# Estimates from a network trained on simulations for materials that may not exist (not simulated directly)

crystal	method	remark	CBO (insulator minus the semiconductor) [eV]
ML MoS2 channel with an a-Ga0.7Hf0.3ON0.43 dielectric	ML-r2SCAN with hybrid band edges	a learned potential made the glass; this method failed a lab check	0.95
ML MoS2 channel with an a-B0.7Sn0.3O1.65 dielectric	ML-r2SCAN with hybrid band edges	a learned potential made the glass; this method failed a lab check	0.76
InAs channel with an a-Be0.8Y0.2O1.1 dielectric	ML-r2SCAN with hybrid band edges	a learned potential made the glass; this method failed a lab check	4.11
Ge channel with an a-Ti0.9La0.1O1.95 dielectric	ML-r2SCAN with hybrid band edges	a learned potential made the glass; this method failed a lab check	1.24
Si channel with an a-Be0.8Ta0.2O2.1 dielectric	ML-r2SCAN with hybrid band edges	a learned potential made the glass; this method failed a lab check	1.36
amorphous Y0.9Ga0.1O1.5 on Si3Ge	ML-r2SCAN with hybrid band edges, after melting in r2SCAN	this method failed a lab check	1.76
Si channel with an a-Al2Ti2O7 dielectric	ML-r2SCAN with hybrid band edges	a learned potential made the glass; this method failed a lab check	0.43
GaN channel with an a-Sc0.7Sn0.3O1.65 dielectric	ML-r2SCAN with hybrid band edges	a learned potential made the glass; this method failed a lab check	0.60